Estimated by a model fitted to DFT

compound	method	remark	separation work [J/m^2]
Fm-3m Au(111) on Fm-3m ScB12(110)	ML-r2SCAN+rVV10	-	2.8
Pm-3m Cu3Au(100) on P63mc CdSe(10-10)	ML-r2SCAN+rVV10	this method failed a lab check: work of separation	1.3
Fm-3m LaMg3(110) on Pna21 CdP2(100)	ML-r2SCAN+rVV10	this method failed a lab check: work of separation	1.34
R-3m LiPb(10-11)/P4/mbm Hf3Ge2(110)	ML-r2SCAN+rVV10	-	2.18